Machine-learning estimates, not calculations

| Compound | Method | Remark | Work of separation [J/m²] |
|---|---|---|---|
| cubic GaAs(110)/tetragonal CdSnP<sub>2</sub>(110) | ML-estimated r2SCAN+rVV10 | - | 1.67 |
| monoclinic Pt<sub>3</sub>Si(110)/hexagonal ScB<sub>2</sub>(10-11) | ML-estimated r2SCAN+rVV10 | - | 3.63 |
| orthorhombic PdSi(011)/hexagonal BaAgP(10-10) | ML-estimated r2SCAN+rVV10 | this method failed a lab check: work of separation | 1.23 |
| rhombohedral BiFeO<sub>3</sub>(11-20)/cubic Li<sub>2</sub>S(110) | ML-estimated r2SCAN+rVV10 | - | 1.45 |
| Pb(001)/MgWO<sub>4</sub>(010) interface | ML-estimated r2SCAN+rVV10 | this method failed a lab check: a work of adhesion's change between two substrates | 0.34 |
| Pt (111) grown on BaSnF₆ (01-12) | ML-estimated r2SCAN+rVV10 | this method failed a lab check: work of separation | 0.5 |
| monoclinic ZnSiO<sub>3</sub>(110)/Ruddlesden-Popper Ba<sub>2</sub>ZrS<sub>4</sub>(001) | ML-estimated r2SCAN+rVV10 | - | 0.84 |
| Pu2C3-type Y<sub>2</sub>C<sub>3</sub>(100)/tetragonal PrOCl(001) | ML-estimated r2SCAN+rVV10 | this method failed a lab check: work of separation | 0.63 |
| Fm-3m Co2MnSi(111) on Pm-3m Ni3Ge(100) | ML-estimated r2SCAN+rVV10 | - | 4.49 |
| rhombohedral Ti<sub>5</sub>Al<sub>2</sub>C<sub>3</sub>(0001)/cuprite Cu<sub>2</sub>O(111) | ML-estimated r2SCAN+rVV10 | this method failed a lab check: work of separation | 5.3 |
| triclinic Fe<sub>3</sub>Al<sub>2</sub>Si<sub>3</sub>(001)/trigonal La<sub>2</sub>O<sub>3</sub>(0001) | ML-estimated r2SCAN+rVV10 | - | 1.55 |
| orthorhombic W<sub>2</sub>C(010)/orthorhombic GdAlO<sub>3</sub>(110) | ML-estimated r2SCAN+rVV10 | this method failed a lab check: work of separation | 2.6 |
| cubic GaP(111)A/fluorite-type HgF<sub>2</sub>(111) | ML-estimated r2SCAN+rVV10 | - | 2.55 |
| hexagonal WN(10-12)/anti-Ruddlesden–Popper Ca<sub>4</sub>Bi<sub>2</sub>O(001) | ML-estimated r2SCAN+rVV10 | this method failed a lab check: work of separation | 1.65 |
| tetragonal NbTe<sub>4</sub>(100)/cubic MgAg(100) | ML-estimated r2SCAN+rVV10 | - | 1.6 |
| cubic Yb(100)/PbFCl-type CaHBr(001) | ML-estimated r2SCAN+rVV10 | this method failed a lab check: work of separation | 0.38 |
| Pt(111)/Mo-terminated MoB<sub>2</sub>(0001) interface | ML-estimated r2SCAN+rVV10 | this method has passed no lab check, and failed one on pairs that react | 4.96 |
| P6/mmm NdGa2(0001) on Fddd TiSi2(111) | ML-estimated r2SCAN+rVV10 | - | 2.61 |
| CsCl-type TmTl(100)/tetragonal CuInS<sub>2</sub>(101) | ML-estimated r2SCAN+rVV10 | this method failed a lab check: work of separation | 2.82 |
| tetragonal CoSn<sub>2</sub>(100)/cubic ZnSe(110) | ML-estimated r2SCAN+rVV10 | this method failed a lab check: work of separation | 0.51 |
| tetragonal MoSi<sub>2</sub>(101)/α-Al(111) | ML-estimated r2SCAN+rVV10 | - | 2.43 |
| CsCl-type PrCd(111)/cubic Si(100) | ML-estimated r2SCAN+rVV10 | this method failed a lab check: work of separation | 2.73 |
| tetragonal TiAlN<sub>2</sub>(110) [rock salt (100)]/hexagonal LiPd(10-10) | ML-estimated r2SCAN+rVV10 | - | 2.1 |
| tetragonal RuIn<sub>3</sub>(101)/rhombohedral BaTiO<sub>3</sub>(11-20) | ML-estimated r2SCAN+rVV10 | - | 0.91 |